Estimated by a model fitted to DFT

Task: estimate the ML-estimated r2SCAN+rVV10 result for P21/c Co2Al9(001) on P6/mmm VB2(10-12).
Answer: interface separation energy 4.32 J/m²

Task: estimate the ML-estimated r2SCAN+rVV10 result for Fm3̄m PtIn₂(110) on top of Fm3̄m Rh(100).
Answer: interface separation energy 3.33 J/m²

Task: estimate the ML-estimated r2SCAN+rVV10 result for Fm3̄m PrH₂(110) on top of P6₃mc ZnO(112̄0) (remark: this method failed a lab check: work of separation).
Answer: interface separation energy 1.83 J/m²

Q: What does ML-estimated r2SCAN+rVV10 give for Fd3̄m LaRh₂(111) on top of Fd3̄m TiW(111) [bcc (111)]?
A: The interface separation energy is 3.88 J/m².

Q: What does ML-estimated r2SCAN+rVV10 give for Fm3̄m KI(100) on top of I4₁/amd TbAsO₄(110)?
A: The interface separation energy is 0.33 J/m².

Task: estimate the ML-estimated r2SCAN+rVV10 result for the Cu(111)/Li₃PO₄(110) interface (remark: this method failed a lab check: a work of adhesion's change between two substrates).
Answer: work of interfacial separation per unit area 0.55 J/m²

Q: What does ML-estimated r2SCAN+rVV10 give for I4/mcm Mo₂B(001) on top of I4/mmm Pt₂Si(100)?
A: The interface separation energy is 4.31 J/m².

Q: What does ML-estimated r2SCAN+rVV10 give for Cmcm ScGe(001) on top of Pm3̄m ScAl₃(100)?
A: The interface separation energy is 1.94 J/m².